Estimates, from a fitted model

# ML-estimated Debye characteristic temperature [K]; ML-estimated enthalpy of formation from the elements [eV/atom]; ML-estimated melting point [K]; ML-estimated volume per atom [Å³/atom]; ML-estimated modulus of elasticity [GPa]
TmZn₁₃: 350 -0.20 1017 15.63 137
LuSi₂Ru: 340 -0.81 1960 16.40 188
Co₀.₂₁Ni₀.₇₉: 460 -0.03 1662 10.91 230
CoAs2.87N0.05: 420 -0.24 1270 17.06 215
Nd₀.₉₅Tb₀.₀₅: 160 -0.05 1237 34.0 41.9
ScAgSe2: 220 -1.24 1408 22.1 63
MnPdSi: 340 -0.51 1324 14.27 141
CCoFe: 490 0.06 1386 9.17 234
YMg₂Ag₉: 220 -0.15 1104 18.41 81
Dy₂GaGe₂: 270 -0.80 1520 21.0 108
Ca₃AlSb₃ (Cmce, no. 64): 250 -0.95 1441 29.5 59
Sr5In4Bi5: 150 -0.67 1052 33.5 46.2
KInSe₃: 160 -0.81 828 29.9 27.3
La2Cr3(AsO)2: 280 -1.74 1793 16.97 121
LaCo₃B₂ (P6/mmm, no. 191): 560 -0.41 1845 11.84 259
MgNiSb (F4̄3m, no. 216): 350 -0.40 1372 18.45 115